Ba5Co [C2/m] / ML-r²SCAN / root mean square (RMS) electron velocity on the Fermi surface 2.40 ×10⁵ m/s
Bi2La6Pd [P-4] / ML-r²SCAN+rVV10 / root mean square (RMS) electron velocity on the Fermi surface 1.62 ×10⁵ m/s
GeZr2Al [Cmcm] / ML-r²SCAN / root mean square (RMS) electron velocity on the Fermi surface 4.10 ×10⁵ m/s
As2BaCo [I4/mmm] / ML-r²SCAN / root mean square (RMS) electron velocity on the Fermi surface 5.13 ×10⁵ m/s
Pd5S4Te [C2/m] / ML-r²SCAN / root mean square (RMS) electron velocity on the Fermi surface 3.29 ×10⁵ m/s
FeGaGe3HfPd9 [C2/m] / ML-r²SCAN / root mean square (RMS) electron velocity on the Fermi surface 3.67 ×10⁵ m/s
Sr2NiO4 [I4/mmm] / ML-r²SCAN+U / root mean square (RMS) electron velocity on the Fermi surface 2.50 ×10⁵ m/s
Pd3Te4W [P-1] / ML-r²SCAN / root mean square (RMS) electron velocity on the Fermi surface 3.37 ×10⁵ m/s
Ni2Sr5 [C2/c] / ML-r²SCAN / root mean square (RMS) electron velocity on the Fermi surface 2.64 ×10⁵ m/s
TiMnMo4 [Cmmm] / ML-r²SCAN / root mean square (RMS) electron velocity on the Fermi surface 4.29 ×10⁵ m/s
Ti4V3 [P-6m2] / ML-r²SCAN / root mean square (RMS) electron velocity on the Fermi surface 1.81 ×10⁵ m/s
Al2Ge4La3 [Pm-3] / ML-r²SCAN / root mean square (RMS) electron velocity on the Fermi surface 3.35 ×10⁵ m/s
Bi2Nb [C2/m] / ML-r²SCAN+rVV10 / root mean square (RMS) electron velocity on the Fermi surface 3.64 ×10⁵ m/s
Zr6FeSn5 [Cmmm] / ML-r²SCAN / root mean square (RMS) electron velocity on the Fermi surface 3.25 ×10⁵ m/s
Ni3P2 [I-4] / ML-r²SCAN / root mean square (RMS) electron velocity on the Fermi surface 3.41 ×10⁵ m/s
CaGe2RhTh [C2/m] / ML-r²SCAN / root mean square (RMS) electron velocity on the Fermi surface 3.43 ×10⁵ m/s
AuCa4Ni3 [Pmm2] / ML-r²SCAN / root mean square (RMS) electron velocity on the Fermi surface 4.07 ×10⁵ m/s
Ba8Zn3Au3 [R-3m] / ML-r²SCAN / root mean square (RMS) electron velocity on the Fermi surface 2.40 ×10⁵ m/s
Nd2O2Sr [I4/mmm] / ML-r²SCAN / root mean square (RMS) electron velocity on the Fermi surface 3.64 ×10⁵ m/s
MgNi2P2 [C2/m] / ML-r²SCAN / root mean square (RMS) electron velocity on the Fermi surface 5.53 ×10⁵ m/s
Sr2ZnGaSn12 [P-1] / ML-r²SCAN / root mean square (RMS) electron velocity on the Fermi surface 6.15 ×10⁵ m/s
Al2Zn10Ga5Fe5Pd2 [I4/mcm] / ML-r²SCAN / root mean square (RMS) electron velocity on the Fermi surface 3.26 ×10⁵ m/s
Rh8Si2As [C2/m] / ML-r²SCAN / root mean square (RMS) electron velocity on the Fermi surface 2.70 ×10⁵ m/s
NSiY3 [P4/mbm] / ML-r²SCAN / root mean square (RMS) electron velocity on the Fermi surface 3.51 ×10⁵ m/s
GaIrNiV [I-4m2] / ML-r²SCAN / root mean square (RMS) electron velocity on the Fermi surface 3.22 ×10⁵ m/s
Ba3Au2S5 [Immm] / ML-r²SCAN / root mean square (RMS) electron velocity on the Fermi surface 7.34 ×10⁵ m/s
Ca3Zn4Ga4Ag8Sn3 [P21/m] / ML-r²SCAN / root mean square (RMS) electron velocity on the Fermi surface 6.73 ×10⁵ m/s
Sr3InP [C2/m] / ML-r²SCAN+rVV10 / root mean square (RMS) electron velocity on the Fermi surface 3.56 ×10⁵ m/s
Ni5Sc3Sn3Sr6Zn3 [R3m] / ML-r²SCAN+rVV10 / root mean square (RMS) electron velocity on the Fermi surface 2.47 ×10⁵ m/s
AgNa2O7Ta2 [Fmmm] / ML-r²SCAN / root mean square (RMS) electron velocity on the Fermi surface 2.50 ×10⁵ m/s
BaIn3Pd [Pnma] / ML-r²SCAN / root mean square (RMS) electron velocity on the Fermi surface 5.34 ×10⁵ m/s
Y3Mg3Rh2Cu [P-62m] / ML-r²SCAN / root mean square (RMS) electron velocity on the Fermi surface 3.95 ×10⁵ m/s